Surrogate-model predictions

Crystal  Space group  System  Method  Binding energy (positive means attraction) for Ba_Ti′′ + Ti_i^• → (Ba_Ti–Ti_i)′ [eV]
rutile TiO2  P42/mnm  Ba on Ti's site next to interstitial Ti  ML-predicted HSE06  0.4